Surrogate-model predictions for known or invented materials:

## SrMn2Sb2 [Pmc21, No. 26]
ML-r2SCAN results
energy difference from the first conduction band to the next with the same spin: 0.07 eV